Neural-network predictions for known or invented materials:

At the ML-r2SCAN meta-GGA level, the (130) surface of Ca2NiAs2 (space group Cmc21) shows an O adsorption energy (r2SCAN) of -0.56 eV.
At the ML-r2SCAN meta-GGA level, the (111) face of AgSr<sub>2</sub> (space group No. 225) shows a N adsorption energy (r2SCAN) of -0.88 eV.
At the ML-RPBE level, the (110) face of CCoSi<sub>2</sub>Ti<sub>3</sub> (space group No. 216) shows a RPBE adsorption energy of O of -2.30 eV.
At the ML model of the study of adsorption in HSE06 (starting from r2SCAN's structures) level, the (100) face of LaNiP<sub>2</sub>V (space group No. 119) shows an E<sub>ads</sub>(H) from HSE06 of -0.64 eV.
At the ML-r2SCAN meta-GGA level, the (111) face of Ni (nickel) shows a S adsorption energy (r2SCAN) of -1.96 eV.
At the ML-r2SCAN meta-GGA level, the (130) face of Ca<sub>4</sub>OP<sub>2</sub> (space group No. 65) shows a S adsorption energy (r2SCAN) of -1.58 eV.
At the ML model of the study of adsorption in HSE06 (starting from r2SCAN+rVV10's structures) level, the (10-2) face of La<sub>2</sub>W<sub>3</sub>O<sub>12</sub> (lanthanum(III) tungstate) (space group No. 2) shows a CO adsorption energy (HSE06) of -0.28 eV.
At the ML-RPBE level, the (010) surface of MgTi2N3 (space group Pnma) shows a RPBE adsorption energy of O of 0.15 eV.
At the ML model of the study of adsorption in HSE06 (starting from r2SCAN+rVV10's structures) level, the (10-10) face of As<sub>2</sub>Pd<sub>2</sub>Y (space group No. 189) shows a CO adsorption energy (HSE06) of -0.80 eV.
According to ML-r2SCAN meta-GGA, the (001) surface of CeTi2VSi8Mo2N (space group P4/mmm) has a H adsorption energy (r2SCAN) of -0.33 eV.
According to ML-r2SCAN meta-GGA, the (100) surface of SnZrO4 (space group Cmmm) has a ΔE<sub>ads</sub>(H<sub>2</sub>O) at the r²SCAN level of -1.26 eV.
According to an ML model of the study of adsorption in HSE06 (starting from r2SCAN's structures), the (11-20) face of LiNbO3-type magnesium metastannate has an E<sub>ads</sub>(F) from HSE06 of 0.48 eV.